{"formula": "rhombohedral LiRa₃SbO₆", "sg": "R3̄c", "xc": "ML-GW (G0W0 from r2SCAN)", "estimated VBM–CBM gap [eV]": 4.95}
{"formula": "hexagonal NaMgAs", "sg": "P6₃mc", "xc": "ML-HSE06 hybrid DFT", "estimated VBM–CBM gap [eV]": 1.69}
{"formula": "Ca2Y2Al4Zn4Ge7", "sg": "P-3m1", "xc": "ML-HSE06 hybrid DFT", "estimated VBM–CBM gap [eV]": 0.00}
{"formula": "rhombohedral La₃AsP₂O₉", "sg": "R3̄", "xc": "ML-HSE06+D3", "estimated VBM–CBM gap [eV]": 4.73}
{"formula": "triclinic scandium sesquitelluride", "sg": "P1̄", "xc": "ML-HSE06 hybrid DFT", "estimated VBM–CBM gap [eV]": 0.78}
{"formula": "cubic MnNbF₆", "sg": "Fm3̄m", "xc": "ML-HSE06 hybrid DFT", "estimated VBM–CBM gap [eV]": 2.38}
{"formula": "cubic Ca₂NpAmO₆", "sg": "Fm3̄m", "xc": "ML-HSE06 hybrid DFT", "estimated VBM–CBM gap [eV]": 2.05}
{"formula": "monoclinic Gd₂ScAlO₆", "sg": "P2₁", "xc": "ML-evGW0", "estimated VBM–CBM gap [eV]": 7.45}